These calculated values have been blurred a little, so none is exact

monoclinic HfO2, Mg_Hf-Sr_Hf pair
functional: approximate HSE06
remark: Mg_Hf–Sr_Hf(-4) may not be converged
defect-pair binding energy for Mg_Hf(-2) + Sr_Hf(-2) → Mg_Hf–Sr_Hf(-4): -0.3 eV